Machine-learning estimates for real and hypothetical materials.

## Al14SnBi (R3)
ML-r2SCAN results
lowest bulk plasmon energy: 15.1 eV

## Ca1 Ir1 La1 Zn1 (Pmmm)
ML-r2SCAN results
lowest bulk plasmon energy: 11.7 eV